1. Cd2Co2Te2SeS (R3c): ML-r²SCAN+rVV10 F_vib including zero-point energy at 50 K 25.7 meV per atom